Estimates, from a fitted model

compound | ML-estimated E_g [eV]
Mg2Ge2CSeN5 = 3.7
La3F2Se2VO4 = 1.4
SrNb$_{1.2}$Ta$_{0.8}$V$_{2}$O$_{11}$ = 2.3
CoP1.2Sb0.8O6 = 2.9
YBiSeO2 = 1.2
Li$_{0.46}$In$_{1.54}$Se$_{1.9}$ = 1.3
Tl$_{0.1}$K$_{1.9}$AgSnSe$_{4}$ = 1.7
Ba$_{4}$TbB$_{3}$O$_{10}$ = 5.3
Se$_{0.95}$Te$_{0.05}$F$_{4}$ = 5.4
Ce$_{7}$TiS$_{16}$ = 1.8
Ba$_{2}$CuMoO$_{6}$ = 2.0
Li$_{2}$ZnSiS$_{4}$ = 4.0
NaDy0.7Y0.3S2 = 3.8
As$_{0.99}$GeBi$_{0.01}$ = 0.9
Cs$_{2}$TiAg$_{2}$S$_{3.6}$O$_{0.4}$ [P4$_{2}$/mcm, tetragonal] = 2.4
ZnLiNaSe2 = 2.7
ZrCu$_{3}$Ag$_{4}$S$_{6}$ = 1.2
Cd$_{7}$GeSe$_{5}$Br = 1.4
Sb$_{1.92}$Bi$_{0.08}$Te$_{3}$ = 0.23
TlAlS$_{2}$ = 2.7
Ba3ReO5I2 = 1.7
Dy$_{2}$Sn$_{2}$Te$_{7}$ = 0.37
HfS$_{1.62}$Se$_{0.38}$ [P-3m1, trigonal] = 1.7
K$_{6}$Ta$_{3.1}$Nb$_{0.9}$S$_{22}$ = 1.9
CsCl$_{3}$ = 3.4
In$_{0.9}$Ga$_{0.1}$P = 1.5
ReS4Cl6 = 1.8
Sr$_{3}$AsN = 1.2
Gd$_{3}$In$_{4}$S$_{21}$Sr$_{6}$Y$_{3}$ = 2.6
Lu$_{2}$S$_{2.76}$O$_{0.24}$ [Ia-3, cubic] = 3.1
RbV$_{3}$S$_{2}$O$_{12}$ = 1.8
Ba$_{2}$MnAlO$_{5}$ = 2.3